# Output of a DFT surrogate for possibly hypothetical materials

We ran ML-r2SCAN on V₄Mo₃O₁₉ (P2₁/m, No. 11) (at 300 K) and found that its isotopically pure κ_ph is 3.14 W/m-K.